Surrogate-model predictions

With surrogate HSE06, we obtain for a Ti_Cu substitution beside a calcium atom occupying a copper site in cuprite Cu2O a complex binding energy with E_F at the valence band's top of -0.19 eV.

Calculations on the H interstitial next to Te substituting for O in monoclinic HfO2 (space group P21/c) with estimated HSE06 yield a binding energy evaluated at the host's own trapped hole's level of -1.62 eV.

Calculations on the 1NN complex of O occupying one N site with one Be atom in an interstitial position in wurtzite GaN with surrogate HSE06 (remark: shallow levels aren't counted) yield a charge transition level (+3/+1) below the conduction band minimum of 0.64 eV.

With estimated r2SCAN, we obtain for Mn in interstitial configuration, q = +2 in wurtzite AlN a migration energy of 1.82 eV.

Calculations on the Ga_Be-K_i pair in wurtzite BeO with surrogate HSE06 yield an energy lowering upon pairing, Ga_Be(-1) + K_i(-1) → Ga_Be–K_i(-2) of 2.72 eV.

Calculations on a nearest-neighbor pair of a N_O substitution and Ga at an Al site in θ-Al2O3 with estimated HSE06 yield a binding energy (positive if they attract) (Ga_Al(0) + N_O(+3) → Ga_Al–N_O(+3)) of -0.11 eV.

With ML-HSE06, we obtain for a nearest-neighbor pair of a manganese atom at an interstitial site and aluminum at a silicon site in orthorhombic Si2N2O (remark: shallow levels aren't counted) a +1/0 thermodynamic level (from VBM) of 2.84 eV.

Calculations on one Cl atom in an interstitial position paired with F on the O sublattice at nearest-neighbour distance in alpha-SnO (space group P4/nmm) with ML-predicted HSE06 yield an equilibrium binding energy at the conduction band's bottom of 0.65 eV.

Calculations on substitutional Na on the Ga sublattice next to S replacing an O atom in beta-Ga2O3 with surrogate HSE06 (remark: shallow levels aren't counted) yield a +4/+2 thermodynamic level (from VBM) of 1.89 eV.

With estimated HSE06, we obtain for a complex of Au replacing a Si atom and Re in place of one Si atom in c-Si a pair binding energy (Au_Si(0) + Re_Si(+1) → Au_Si–Re_Si(+1)) of 1.68 eV.

Calculations on S incorporated on the O sublattice paired with interstitial vanadium in bixbyite indium sesquioxide with estimated HSE06 (remark: shallow levels aren't counted) yield a (3+/2+) level's depth below the conduction band minimum of 0.62 eV.

Calculations on a single Be interstitial immediately neighbouring the Na_i defect in zinc-blende AlAs with ML-estimated HSE06 yield an equilibrium binding energy at mid-gap of 0.1 eV.